Estimates, from a fitted model

Furthermore, Cl3CoCs0.8Rb0.2 (space group P6_3/mmc, hexagonal) exhibits an ML-estimated band gap of 3.12 electron volts.
KS4Sb2 (P-1, triclinic): ML-estimated band gap = 1.33 eV
The reference value for the ML-estimated fundamental gap of CsTe1.6W0.4O6 is 3.73 eV.
props['Cs0.9K0.1Cd4Ga5S12']['ML-estimated energy gap'] = '3.60 electron volts'
Among its properties, Ag2F2GeO6Se2 (Cmce, orthorhombic) has an ML-estimated band gap of 3.23 eV.
Likewise, Ba2O6SrTl2 possesses an ML-estimated band gap of 2.27 electron-volts.
The room-temperature ML-estimated energy gap for CsPbBr0.37Cl2.63 is approximately 3.28 electron volts.
Update: Rb2ZrTe3Cl18 ML-estimated energy gap is 3.52 eV.